Estimates for ideal, clean interfaces

Calculations on tetragonal ZnAl2Se4 (100) on cubic KF (100) with ML-r²SCAN+rVV10 yield an interface separation energy of 0.17 J/m2.
Calculations on Fm-3m AcH2(110) on F-43m GaAs(110) with ML-r²SCAN+rVV10 (remark: this method failed a lab check: work of separation) yield an interface separation energy of 1.42 J/m2.
With ML-r²SCAN+rVV10, we obtain for orthorhombic Ga (111) on tetragonal BaTe2 (100) (remark: this method failed a lab check: work of separation) an interface separation energy of 0.8 J/m2.
With ML-r²SCAN+rVV10, we obtain for I4/mmm WSi2(001) on P42/n Nb3Si(100) an interface separation energy of 4.16 J/m2.
Calculations on cubic ThO2 (110) on cubic CoAl2O4 (110) with ML-r²SCAN+rVV10 yield an interface separation energy of 1.76 J/m2.
With ML-r²SCAN+rVV10, we obtain for Fm-3m NaCl(100) on P4/nmm LaOBr(001) an interface separation energy of 0.14 J/m2.
With ML-r²SCAN+rVV10, we obtain for cubic ZrO2 (111) on rhombohedral AgScO2 (0001) an interface separation energy of 0.95 J/m2.
Calculations on P4/nmm AgLaOS(001) on P42/nmc Zn3P2(001) with ML-r²SCAN+rVV10 yield an interface separation energy of 1.48 J/m2.